crystal; method; remark; predicted Tauc gap [eV]
tin-antimony-tellurium glass (35 at.% Sn, 56 at.% Sb and 9 at.% Te); ML-r2SCAN with HSE06's shift; "a learned potential made the glass; this method failed a lab check"; 0.3